Compound & Symmetry & System & Theory & Remark & Result \\
\hline
monoclinic AlNbO$_4$(001) on top of rhombohedral Bi$_2$Te$_3$(0001) & - & - & ML-r2SCAN+rVV10 with HSE06 band edges & - & VBO (AlNbO$_4$ − Bi$_2$Te$_3$) -2.98 eV \\
amorphous Ge$_6$S$_{15}$Sb$_{66}$Te$_{13}$ & - & - & ML-r2SCAN+rVV10 & a learned potential made the glass & energy of formation ΔE$_f$ 0.04 eV atom⁻¹ \\
3C-Ag & - & single vanadium impurity atom & ML-r²SCAN & - & enthalpy of dissolution of the solute from its elemental form 1.01 eV \\
Bi$_2$Te$_2$S & R$\bar{3}$m & H in an interstitial position & ML-r2SCAN+rVV10 with HSE06 band edges & further charges may be stable & donor level (+1/0) above E$_v$ 0.71 eV \\
CdSb$_2$O$_4$ & P4$_2$/mbc & neutral O vacancy, O-rich conditions & ML-r²SCAN & - & energy of formation 3.69 eV \\
amorphous Sb10Ga11S60Se19 & - & - & an ML model of a learned potential & - & ρ 3.33 g cm⁻³ \\
4H-SiC with an a-BaO$_{1.29}$Sn$_{0.14}$ overlayer & - & - & ML-r2SCAN with hybrid band edges & a learned potential made the glass; this method failed a lab check & conduction band offset (Ba$_1$O$_{1.29}$Sn$_{0.14}$ relative to 4H-SiC) -0.49 eV \\
HfTh$_7$Al$_{24}$In$_{32}$ & P4/mmm & - & ML-r²SCAN & - & plasma energy 3.97 eV \\